Machine-learning estimates, not calculations

crystal; theory; remark; result
Cmcm YGe(010) on Cmcm AgCuS(001); estimated r2SCAN+rVV10; this method failed a lab check: work of separation; work of separation (WoS) 2.1 J/m²
orthorhombic strontium zirconate (010)/AgLaOS(102) interface; estimated r2SCAN+rVV10; -; work of separation (WoS) 1.45 J/m²
P63/mmc Co(10-10) on I4/mmm TiAl3(101); estimated r2SCAN+rVV10; -; work of separation (WoS) 3.75 J/m²
Immm V3B4(110) on Pm-3m SmRh(110); estimated r2SCAN+rVV10; -; work of separation (WoS) 3.36 J/m²
I41md NbAs(103) on Fm-3m Co2MnSi(110); estimated r2SCAN+rVV10; -; work of separation (WoS) 2.58 J/m²
titanium(0001)/terbium arsenide (100) interface; estimated r2SCAN+rVV10; -; work of separation (WoS) 2.5 J/m²
indium(001)/monoclinic molybdenum dioxide (100) interface; estimated r2SCAN+rVV10; -; work of separation (WoS) 0.87 J/m²
nickel monoaluminide (110)/strontium yttrium oxide (001) interface; estimated r2SCAN+rVV10; this method failed a lab check: work of separation; work of separation (WoS) 1.31 J/m²
Pm-3m YAg(100) on I4/mmm Sr2TiO4(001); estimated r2SCAN+rVV10; this method failed a lab check: work of separation; work of separation (WoS) 1.61 J/m²
Fd-3m LaMg2(111) on I4/mcm Zr2Ni(110); estimated r2SCAN+rVV10; -; work of separation (WoS) 2.31 J/m²
Pm-3m ScPd3(110) on Fm-3m CaO(100); estimated r2SCAN+rVV10; this method failed a lab check: work of separation; work of separation (WoS) 1.19 J/m²
chromium(110) on indium oxide (11−20) (corundum structure); estimated r2SCAN+rVV10; this method failed a lab check: a work of adhesion's change between two substrates; interfacial cleavage energy 3.43 J/m²
antimony(0001) on Ta-terminated tantalum nitride (10−11) (tungsten carbide structure); estimated r2SCAN+rVV10; this method has passed no lab check, and failed one on pairs that react; interfacial cleavage energy 2.56 J/m²
Cmce P(010) on Pm-3m LaAlO3(110); estimated r2SCAN+rVV10; -; work of separation (WoS) 0.4 J/m²
Fm-3m Au(100) on P-3m1 Ac2O3(0001); estimated r2SCAN+rVV10; this method failed a lab check: work of separation; work of separation (WoS) 1.42 J/m²
ScNi₂(111)/silver bromide (100) interface; estimated r2SCAN+rVV10; this method failed a lab check: work of separation; work of separation (WoS) 2.14 J/m²